Properties predicted by machine learning for materials that may not exist (not calculations)

With ML-r2SCAN meta-GGA, we obtain for amorphous Sc51Sb46V3 oxide (remark: a learned potential made the glass) a formation energy of -2.62 eV/atom.
Calculations on the (113) surface of Co3Al2Si3 (P-1) with ML-r2SCAN meta-GGA yield a work function of 4.71 eV.
Calculations on glassy Si16.4Al9.4B7.8Ca5.5O54.9N6.1 with ML-r2SCAN+rVV10 (remark: a learned potential made the glass) yield a density of 2.53 g/cm³.
Calculations on cubic VH2 (111) covered by cubic CdTe (110), coincidence cell 3 with ML-r2SCAN+rVV10 (remark: this method failed a lab check) yield a work of separation of 0.60 J/m².
Calculations on the a-HfO2–crystalline V3Ag interface with ML-r2SCAN meta-GGA (remark: a learned potential made the glass) yield a unrelaxed work of separation of 2.96 J/m².
With ML-r2SCAN meta-GGA, we obtain for Zr3Si on amorphous Al2O3 with 4.5 O/nm² between them (remark: a learned potential made the glass; this method failed a lab check) an effective work function of 3.72 eV.
With ML-r2SCAN+rVV10, we obtain for rhombohedral RbLaO2 (0001) covered by cubic BaSe (100) (remark: this method failed a lab check) a work of separation of 0.16 J/m².
With ML-DFT (PBEsol), we obtain for the (100) face of CaFeSn3 (I4mm) a surface energy of 0.71 J/m².
Calculations on O5Rb2Sn2 (C2/c) with ML-HSE06 hybrid DFT yield an energy of formation of -1.61 eV per atom.
Calculations on the (11-20) face of BeS (P63mc) with ML-r2SCAN meta-GGA yield a surface energy of 0.63 J/m².
Calculations on glassy La-Zn-O (cation ratio La:Zn = 88:12) with ML-r2SCAN+rVV10 (remark: a learned potential made the glass) yield a density of 6.19 g/cm³.
Calculations on a dilute As solute in Zr (P63/mmc) with ML-r2SCAN meta-GGA yield a heat of solution from its element of -1.45 eV.
With ML-r2SCAN meta-GGA, we obtain for the (10-10) face of Si3TiY (P63/mmc) a surface energy of 1.41 J/m².
Calculations on Cu3ErO6Sr2 (P-6c2) with ML-HSE06 hybrid DFT (remark: 4f levels left out) yield a predicted band gap of 2.80 eV.
With ML-r2SCAN meta-GGA, we obtain for Zr20TiIr12Rh3 (Pm-3) an energy of formation of -0.84 eV per atom.
Calculations on the SrHfO3/BaZr0.25Sn0.75O3 heterojunction, (001) orientation, at the in-plane lattice constant of La0.5Bi0.5Al0.25In0.75O3 with an ML model of a dielectric-dependent hybrid + spin-orbit coupling (remark: this method failed a lab check) yield an electron barrier from the first layer into the second of -1.61 eV.
Calculations on Cu2Ru2Se7Y4 (Cmc21) with ML-r2SCAN meta-GGA yield an energy of formation of -1.32 eV per atom.
With ML-r2SCAN+rVV10, we obtain for Ba3Sr3As4P2 (P-62m) a shear modulus of 23.1 GPa.
Calculations on the a-HfO2–crystalline AgTa interface with ML-r2SCAN meta-GGA (remark: a learned potential made the glass) yield a unrelaxed work of separation of 2.26 J/m².
Calculations on GeMgS3 (C2/m) with ML-r2SCAN+rVV10 yield a hole mass of 1.32 m_e.
With ML-r2SCAN+rVV10 with HSE06 band edges, we obtain for S-site F in Ag2Fe2S3Te (C2) (in the growth that favours it most) (remark: further charges may be stable) a formation energy with Fermi level in mid gap of 1.23 eV.
With ML-r2SCAN meta-GGA, we obtain for the (100) face of ErO6SeY (I41cd) (from the bulk band edges) (remark: 4f levels left out) an ionization potential of 7.49 eV.
With ML-DFT (PBEsol), we obtain for CeZr2C2N (P4/nmm) a shear modulus of 127 GPa.
With ML-r2SCAN+U+rVV10, we obtain for As2I4Ni3O4 (Cmce) an energy of formation of -0.79 eV per atom.
With ML-r2SCAN with HSE06's shift, we obtain for glassy B-P-Sr-O (cation ratio B:P:Sr = 59:32:9) (remark: a learned potential made the glass; this method failed a lab check) a predicted Tauc gap of 7.57 eV.
Calculations on amorphous Si49La43Ti8 oxide with ML-r2SCAN meta-GGA (remark: a learned potential made the glass) yield a formation energy of -3.33 eV/atom.
With ML-r2SCAN meta-GGA, we obtain for GeLiS7Y3 (Cm) a shear modulus of 30.5 GPa.
With ML-r2SCAN+rVV10, we obtain for HgI6Li2Zn (P-1) a predicted band gap of 2.15 eV.
With ML-r2SCAN+rVV10, we obtain for Ta2CuS4 in bilayer form (remark: this method failed a lab check) a work of separation of 0.400 J/m².
With ML-r2SCAN meta-GGA, we obtain for amorphous Ni73W10C11Mo6 (remark: a learned potential made the glass) a density of 10.36 g/cm³.
Calculations on glassy Si-Sc-O (cation ratio Si:Sc = 90:10) with an ML model of a learned potential yield a density of 2.27 g/cm³.
With ML-r2SCAN with HSE06's shift, we obtain for glassy As-Se-S-Mo (27 at.% Se, 20 at.% S and 8 at.% Mo, balance As) (remark: a learned potential made the glass; this method failed a lab check) a predicted Tauc gap of 1.43 eV.